These calculated values have been blurred a little, so none is exact.

The transition level above valence band (+2/+1) for Mg on Zr's site next to N on O's site in monoclinic ZrO2 (P21/c), according to approximate r²SCAN, is about 0.6 eV.
The approximate r2SCAN+rVV10 with HSE06 band edges functional places the hole barrier from the lower sheet into the upper for a vertical PtSeS/ZrS2 heterostructure of monolayers (remark: this method failed a lab check: barrier for holes) at -0.5 eV.
Result for Ge on Zr's site next to La on Zr's site in monoclinic ZrO2 (P21/c), approximate HSE06 level, binding energy (positive if they attract) (Ge_Zr(-2) + La_Zr(-1) → Ge_Zr–La_Zr(-3)): -0.02 eV.
The approximate r²SCAN number for the binding energy (positive if they attract) (C_S(-1) + H_i(0) → C_S–H_i(-1)) of C on S's site next to interstitial H in 2H-WS2 (P63/mmc) is about 4.01 eV.
Method: approximate r²SCAN; property: migration barrier (in all three dimensions); structure: interstitial Pt diffusion in zincblende cadmium telluride (charge state 0); value: 0.1 eV.
